At the ML-DFT (r2SCAN) level, non-crystalline hafnium aluminum lanthanum oxide (Al/(Hf+Al+La) = 0.09, La/(Hf+Al+La) = 0.07) (remark: a learned potential made the glass) shows a static dielectric constant of 18.8.
At the ML-DFT (r2SCAN) level, non-crystalline lanthanum tantalum hafnium oxide (Ta/(La+Ta+Hf) = 0.39, Hf/(La+Ta+Hf) = 0.06) (remark: a learned potential made the glass) shows a static dielectric constant of 21.8.
According to ML-DFT (r2SCAN), non-crystalline As–Te–Se (4 at.% As, 30 at.% Te and 66 at.% Se) (remark: a learned potential made the glass) has a static dielectric constant of 17.5.
According to ML-DFT (r2SCAN), amorphous Ti58Mg26Zr16 oxide (remark: a learned potential made the glass) has a static dielectric constant of 24.0.
According to ML-DFT (r2SCAN), amorphous H61Ni39 at 2.598 g/cm³ (remark: a learned potential made the glass) has a static dielectric constant of 14.5.
According to ML-DFT (r2SCAN), amorphous Ge27Al17Te56 (remark: a learned potential made the glass) has a static dielectric constant of 19.7.
At the ML-DFT (r2SCAN) level, non-crystalline zirconium lanthanum tantalum oxide (La/(Zr+La+Ta) = 0.28, Ta/(Zr+La+Ta) = 0.12) (remark: a learned potential made the glass) shows a static dielectric constant of 23.9.
According to ML-DFT (r2SCAN), amorphous Y82Si18 oxide (remark: a learned potential made the glass) has a static dielectric constant of 16.1.
At the ML-DFT (r2SCAN) level, non-crystalline germanium strontium aluminum oxide (Sr/(Ge+Sr+Al) = 0.27, Al/(Ge+Sr+Al) = 0.1) (remark: a learned potential made the glass) shows a static dielectric constant of 9.2.
According to ML-DFT (r2SCAN), non-crystalline silicon zinc titanium tin oxide (Zn/(Si+Zn+Ti+Sn) = 0.25, Ti/(Si+Zn+Ti+Sn) = 0.25, Sn/(Si+Zn+Ti+Sn) = 0.04) (remark: a learned potential made the glass) has a static dielectric constant of 9.2.
According to ML-DFT (r2SCAN), amorphous Zn70Ta18Se12 oxide (remark: a learned potential made the glass) has a static dielectric constant of 14.7.
According to ML-DFT (r2SCAN), amorphous La40Al38Ta22 oxide (remark: a learned potential made the glass) has a static dielectric constant of 17.6.
At the ML-DFT (r2SCAN) level, amorphous Si61B23Mg12Ge4 oxide (remark: a learned potential made the glass) shows a static dielectric constant of 4.41.
According to ML-DFT (r2SCAN), amorphous Zr77Ti23 oxynitride with 51% N (remark: a learned potential made the glass) has a static dielectric constant of 31.0.
At the ML-DFT (r2SCAN) level, non-crystalline indium tin zirconium oxide (Sn/(In+Sn+Zr) = 0.18, Zr/(In+Sn+Zr) = 0.11) (remark: a learned potential made the glass) shows a static dielectric constant of 16.8.
According to ML-DFT (r2SCAN), amorphous La41Ir32Al27 oxide (remark: a learned potential made the glass) has a static dielectric constant of 17.4.